A fitted model's guesses for possibly hypothetical materials (not calculations)

With ML-DFT-r2SCAN, we obtain for monoclinic Ba2CuInS4 (C2) an ε_∞ (r2SCAN) of 5.7.

Calculations on KZnP (P4/nmm) with ML-DFT-r2SCAN yield an ε_∞ (r2SCAN) of 6.7.

With ML-DFT-HSE06, we obtain for orthorhombic NiHfTiO5 (Pnma) an ε_∞ of 4.4.

Calculations on cubic CsFeO2 (Fd-3m) with ML-HSE06, on the structure from r²SCAN+U yield an ε_∞ of 3.6.

Calculations on CsCeTa2O7 (P-1) with ML-r²SCAN+U and HSE06 yield an ε_∞ of 3.5.

Calculations on monoclinic MgGaAlTe2Se2 (C2) with ML-DFT-HSE06 yield an ε_∞ of 6.1.

With ML-DFT-r2SCAN, we obtain for rhombohedral LiLa2VO6 (R3) an ε_∞ (r2SCAN) of 5.2.

Calculations on monoclinic H28C16N4O5 (C2/c) with ML-DFT-r2SCAN yield an ε_∞ (r2SCAN) of 2.5.